Task: estimate the ML-r2SCAN+rVV10 with HSE06 band edges result for interstitial H in Ba3Sb2S7 (space group C2/c) (in the growth that favours it most) (remark: further charges may be stable).
Answer: defect formation energy E^f for a mid-gap Fermi level 1.13 eV

Q: What does ML-r2SCAN+rVV10 with HSE06 band edges give for the point defect As_S in KNdS₂ (space group R3̄m) (growth conditions giving the lowest defect formation energy) (remark: further charges may be stable)?
A: The defect formation energy E^f for a mid-gap Fermi level is 1.33 eV.